Estimates for ideal, clean interfaces

surrogate r2SCAN+rVV10 gives the Ti₂O(0001) [P3̄m1]/CrGeTe₃(0001) [R3̄] interface (remark: this method failed a lab check: work of separation) a W_sep of 2.2 J/m^2.
surrogate r2SCAN+rVV10 predicts that the RhSi(111) [P2₁3]/V₃Sb(111) [Pm3̄n] interface has a W_sep of 4.98 J/m^2.